Formula; Symmetry; Case; Method; Remark; Result
Zn3CaO4; P1; temperature: 300; ML-r2SCAN meta-GGA; -; mean lattice thermal conductivity with one isotope of each element at 300 K by the Boltzmann equation in r2SCAN 6.8 W/(m K)
SnNiF6; R-3; vacancy on the F sublattice (V_F); ML-DD-RSH-CAM; further charges may be stable; transition level above valence band (0/-1) 7.73 eV
amorphous Zr61Sr39 oxynitride with 38% N; -; -; ML-r2SCAN meta-GGA; a learned potential made the glass; static dielectric constant 19.7
calcium tungstate; I4_1/amd; -; ML-HSE06 hybrid DFT; -; electronic permittivity 2.99
Cu4Mn3FeSc8O20; Pmm2; -; ML-r2SCAN+U; -; formation energy -2.82 eV/atom
KBiTe2O6; Pnma; -; ML-r2SCAN meta-GGA; -; mean lattice thermal conductivity with one isotope of each element at 300 K by the Boltzmann equation in r2SCAN 0.86 W/(m K)
(20-1)-oriented ZrAu2Se3 surface; C2/m; -; ML-BEEF-vdW, on RPBE's structures; -; adsorption energy of H by BEEF-vdW 0.87 eV
amorphous Zn65P18Ti12Ta5 oxide; -; -; ML-r2SCAN with HSE06's shift; "a learned potential made the glass; this method failed a lab check"; estimated Tauc gap 4.09 eV
InSnBa; P4/nmm; -; ML-r2SCAN meta-GGA; -; bulk modulus 31.9 GPa
Sb4O4BrF3; Pm; -; ML-r2SCAN+rVV10; -; shear modulus 15.5 GPa
2L-ZnInGaS4; -; -; ML-r2SCAN+rVV10; this method failed a lab check; work of separation 0.347 J/m²
Co9In3Pa3LiO26; Ima2; -; ML-r2SCAN+U; -; hole mass 8.5 m_e